Estimated by a model fitted to DFT

P4/nmm BiOF(001) on P21/c Ba2TiO4(001) by ML-predicted r2SCAN+rVV10 => ideal work of separation 0.59 J/m²
monoclinic ZrTe3(10-1) on a cubic Rb2PtCl6(110) substrate by ML-predicted r2SCAN+rVV10 (remark: this method failed a lab check: work of separation) => ideal work of separation 0.22 J/m²
Ba(110)/OsB2(210) (ruthenium diboride type) stack by ML-predicted r2SCAN+rVV10 (remark: this method has passed no lab check, and failed one on pairs that react) => ideal work of separation 2.12 J/m²
P-3m1 Co2AlSi2(0001) on I4/m Hf5Te4(110) by ML-predicted r2SCAN+rVV10 => ideal work of separation 1.47 J/m²